Rough figures, taken from calculations and perturbed at random

Crystal, Case, Functional, Remark, (5+/4+) CTL above the VBM [eV]
monoclinic HfO2, interstitial copper complexed with oxygen-site nitrogen, approximate DFT-HSE06, N_O–Cu_i(+5) may not be converged, 0.64